Properties predicted by machine learning for real and hypothetical materials (not simulated directly):

β-Ga<sub>2</sub>O<sub>3</sub>(010)/ScP interface
functional: ML-r2SCAN
interface energy: -0.45 J/m²

Si(001)/Ca<sub>5</sub>Au<sub>3</sub> interface, with segregated Sb
functional: ML-r2SCAN
interface energy: -0.08 J/m²

In<sub>2</sub>AsP(001)/Tl interface
functional: ML-r2SCAN
interface energy: 0.58 J/m²

diamond(001)/Mg<sub>2</sub>La interface
functional: ML-r2SCAN
interface energy: 3.08 J/m²